amorphous Zr–Mo–Co (53 at.% Zr, 25 at.% Mo and 22 at.% Co) by ML-DFT-r2SCAN (remark: a learned potential made the glass) -> density 7.71 g/cm³
NaBa4Ge3S10Cl in P63 by ML-r2SCAN+rVV10 -> mean electron effective mass 0.79 m_e
SrLaFeWO6 in Pca21 by ML-r2SCAN+U -> hole mass 5.1 m_e
Hg2CdZnS4 in I-42m, tetragonal, neutral mercury vacancy (V_Hg), at the Hg-rich extreme by ML-DFT-r2SCAN -> formation energy 2.40 eV
FrCoWBr3Cl3 in P212121, orthorhombic by ML-DFT-HSE06 -> electronic permittivity 3.45
RbSmSe2 in R-3m, rhombohedral by ML-DFT-r2SCAN -> electronic permittivity by r2SCAN 5.02
AgLa2InS5 in I4/mcm, tetragonal by ML-r2SCANh -> predicted band gap 2.03 eV
Mg2Pd6Ga in Cmc21, orthorhombic by ML-r2SCAN+rVV10 -> formation energy -0.58 eV/atom
MgZnSn2As4 in I-4, tetragonal, titanium on the tin site (Ti_Sn) by an ML model of the study of a defect (r2SCAN+rVV10, against HSE06's band edges) (remark: further charges may be stable) -> defect's formation energy in mid-gap, under the growth that favours it 1.37 eV
(110) BaNi surface in Cmcm, orthorhombic by ML-DFT-r2SCAN -> work function 1.95 eV
Zr2Pd3Au2 in C2/m, monoclinic by ML-DFT-r2SCAN -> shear modulus 61 GPa
junction between PbTiO3 and Ba0.5Sr0.5Sn0.5Ti0.5O3 (substrate: BaHf0.25Ti0.75O3(001)) by an ML model of a dielectric-dependent hybrid + spin-orbit coupling (remark: this method failed a lab check) -> electron barrier from the first layer into the second 1.29 eV
film of Fe3Si(111) on ZnO2H2(010) by ML-r2SCAN+rVV10 with HSE06 band edges (remark: this method failed a lab check) -> electron barrier 1.13 eV
monolayer arsenene on NiAl(110) by ML-r2SCAN+rVV10 -> unrelaxed work of separation 1.11 J/m²
C20H20Cl2MnN4O2 in P-1, triclinic by ML-DFT-HSE06 -> predicted band gap 3.06 eV
KLaSiSe4 in P21/m, monoclinic by ML-DFT-HSE06 -> predicted band gap 2.85 eV
NaRhOS in P21 by ML-DFT-r2SCAN -> mean electron effective mass 1.19 m_e
YWN3 in C2/c, monoclinic, hydrogen in an interstitial position (H_i) by ML-DD-RSH-CAM (remark: further charges may be stable) -> transition level above valence band (+1/0) 2.97 eV
Ag2CuPSe4 in I-42m, tetragonal by ML-r2SCAN+rVV10 -> hole mass 0.74 m_e
Os(0001) deposited on CoSi2(110) by ML-r2SCAN+rVV10 (remark: this method failed a lab check) -> work of separation 4.78 J/m²
(110) SrCoTi2O6 surface in C2/c, monoclinic, from the bulk band edges by ML-r2SCAN+U -> ionization energy 6.07 eV
Na3CoMn3S8 in R-3m, rhombohedral by ML-DFT-HSE06 -> predicted band gap 0.00 eV
(301) La5NSe4 surface in I4/mmm, tetragonal by ML-BEEF-vdW, on RPBE's structures -> adsorption energy of H by BEEF-vdW -0.43 eV
BaB4 in Pnma, (210) surface by ML-DFT-r2SCAN -> adsorption energy of H by r2SCAN -0.94 eV